Machine-learning estimates, not calculations

Calculations on the Ni5Ge3(110)/SrHg(111) interface with ML-r²SCAN+rVV10 yield a work of separation of 2.05 J m⁻².